ML-HSE predicts that CaRb₆O₄ [P6₃mc, No. 186] has an estimated lowest direct bandgap of 2.84 eV. ML-r²SCAN+U predicts that Co₈V₁₄O₃₇ [Cc, No. 9] has an estimated lowest direct bandgap of 0.63 eV. ML-r²SCAN+U predicts that W₂YPrCa₃O₁₂ [R3m, No. 160] (remark: 4f levels left out) has an estimated lowest direct bandgap of 3.49 eV. ML-SCAN gives MgAs₂O₆ [Cc, No. 9] an estimated lowest direct bandgap of 3.58 eV. ML-HSE predicts that AgGeO₃ [Pmma, No. 51] has an estimated lowest direct bandgap of 2.20 eV. ML-HSE gives Ga₂PrBr₅ [C2/c, No. 15] (remark: 4f levels left out) an estimated lowest direct bandgap of 3.38 eV. ML-HSE predicts that Gd₂NaCsO₄ [Cmcm, No. 63] has an estimated lowest direct bandgap of 4.75 eV. ML-r²SCAN+U predicts that Co₂TeO₆ [P3̄1m, No. 162] has an estimated lowest direct bandgap of 1.90 eV. ML-HSE gives Sr₂SiSnO₆ [I4/mmm, No. 139] an estimated lowest direct bandgap of 4.02 eV. ML-HSE gives Cs₂Sb₄O₁₁ [C2/m, No. 12] an estimated lowest direct bandgap of 3.82 eV. ML-GW (G₀W₀@r²SCAN) gives TlTiF6 [P21/c] an estimated lowest direct bandgap of 5.69 eV. ML-r²SCAN gives IrBaK₂O₄ [I4̄m2, No. 119] an estimated lowest direct bandgap of 1.02 eV. ML-r²SCANh gives LiBiS₂ [Pnma, No. 62] an estimated lowest direct bandgap of 2.60 eV. ML-HSE predicts that CdZn₃Y₂Te₄Se₆ [Amm2, No. 38] has an estimated lowest direct bandgap of 0.90 eV. ML-HSE gives W₇TeO₁₆ [C2, No. 5] an estimated lowest direct bandgap of 0.85 eV. ML-HSE gives SnTl₄Te₄ [C2/m, No. 12] an estimated lowest direct bandgap of 0.81 eV. ML-HSE predicts that Bi₃La₄P₃Se₉ [P2₁/m, No. 11] has an estimated lowest direct bandgap of 1.31 eV. ML-HSE predicts that C₂₆H₃₂N₁₀NiS₂ [P1̄, No. 2] has an estimated lowest direct bandgap of 3.84 eV. ML-HSE gives RhMg₂KO₄ [Cmmm, No. 65] an estimated lowest direct bandgap of 3.47 eV. ML-r²SCAN+rVV10 predicts that ScPSe₄ [P1̄, No. 2] has an estimated lowest direct bandgap of 1.41 eV. ML-r²SCAN gives Ti₂O₃Cl₂ [Cmmm, No. 65] an estimated lowest direct bandgap of 2.54 eV. ML-r²SCAN gives CdSnSbP [Cc] an estimated lowest direct bandgap of 0.30 eV. ML-r²SCAN+rVV10 gives AuAgI₂Cl₂ [P1, No. 1] an estimated lowest direct bandgap of 0.83 eV. ML-r²SCAN+rVV10 predicts that C₁₆H₂₀Co₃N₁₄S₁₂ [P1̄, No. 2] has an estimated lowest direct bandgap of 0.87 eV.